Al4CO4 (Cmc21), C on O's site by ML-r2SCAN with HSE06 band edges (remark: further charges may be stable) → transition level above valence band (0/-1) 2.54 eV
ZnAl2O4 (Imma), interstitial O by ML-r2SCAN with HSE06 band edges (remark: further charges may be stable) → transition level above valence band (0/-1) 3.14 eV
AgLaO2 (R-3m), Ag-on-La antisite defect (AgLa) by ML-hybrid DFT (HSE06) (remark: further charges may be stable) → transition level above valence band (0/-1) 1.04 eV
Ba2Zr3O8 (C2/m), Te on O's site by ML-r2SCAN with HSE06 band edges (remark: further charges may be stable) → transition level above valence band (0/-1) 4.55 eV
germanium disulphide (GeS2) (I-42d), substitutional Sn on the S site (SnS) by ML-hybrid DFT (HSE06) (remark: further charges may be stable) → transition level above valence band (0/-1) 2.31 eV
scandium orthoarsenate (ScAsO4) (Cmcm), As-on-Sc antisite defect (AsSc) by ML-hybrid DFT (HSE06) (remark: further charges may be stable) → transition level above valence band (0/-1) 4.47 eV
Ge8Se7S (Cc), Ge vacancy by ML-DD-RSH-CAM (remark: further charges may be stable) → transition level above valence band (0/-1) 0.03 eV
AgCuS (Pnma), N on S's site by ML-r2SCAN with HSE06 band edges (remark: further charges may be stable) → transition level above valence band (0/-1) 0.08 eV
AgPO3Pd (P2_1), Pd self-interstitial (Pd_{i}) by ML-hybrid DFT (HSE06) (remark: further charges may be stable) → transition level above valence band (0/-1) 1.50 eV
RbZn2(BO3)Cl2 (R32), substitutional Li on the Zn site (LiZn) by ML-DD-RSH-CAM (remark: further charges may be stable) → transition level above valence band (0/-1) 3.05 eV
BeZn4Te4S (Imm2), substitutional Y on the Zn site (YZn) by ML-r2SCAN+rVV10 with HSE06 band edges (remark: further charges may be stable) → transition level above valence band (0/-1) 2.08 eV
ordered Ca3BiAs0.5P0.5 (P2_1/c), substitutional Fe on the Ca site (FeCa) by ML-DD-RSH-CAM (remark: further charges may be stable) → transition level above valence band (0/-1) 1.54 eV
As1 N3 Tl2 (Cc, monoclinic), antisite N on the Tl sublattice by ML-hybrid DFT (HSE06) (remark: further charges may be stable) → transition level above valence band (0/-1) 1.21 eV
SrGaTaO5 (C2/c), substitutional Li on the Sr site (LiSr) by ML-r2SCAN with HSE06 band edges (remark: further charges may be stable) → transition level above valence band (0/-1) 1.23 eV
chalcopyrite Ga0.5Al0.5N, N-on-Ga antisite defect (NGa) by ML-DD-RSH-CAM (remark: further charges may be stable) → transition level above valence band (0/-1) 2.99 eV
BiAuS2 (P1), substitutional Ni on the Bi site (NiBi) by ML-DD-RSH-CAM (remark: further charges may be stable) → transition level above valence band (0/-1) 0.20 eV